# Output of a DFT surrogate for possibly hypothetical materials

formula, symmetry, case, method, heat of solution ΔH_sol from the pure element [eV]
fcc silver, -, Ga in dilute solid solution, ML-r²SCAN, -0.03
hexagonal carbon, #194, Mn in dilute solid solution, ML-r2SCAN+rVV10, 5.04
orthorhombic tellurium, #64, Rh in dilute solid solution, ML-r2SCAN+rVV10, -0.44
tetragonal magnesium, #139, Se in dilute solid solution, ML-r²SCAN, -0.95
rhombohedral yttrium, #166, Hf in dilute solid solution, ML-r2SCAN+rVV10, 0.72
hexagonal barium, #194, Pt in dilute solid solution, ML-r²SCAN, -1.11
bcc tungsten, -, La in dilute solid solution, ML-r²SCAN, 4.82
orthorhombic phosphorus, #64, Al in dilute solid solution, ML-r2SCAN+rVV10, 0.40